A fitted model's guesses for known or invented materials (not first-principles results):

Q: What does ML-r2SCAN give for AlSnSe2 (R-3m)?
A: The electrical resistivity at 300 K is 33.8 μΩ·cm.

Q: What does ML-r2SCAN give for LiLa3Mn6V2Rh2Au6 (P2/m)?
A: The electrical resistivity at 300 K is 90 μΩ·cm.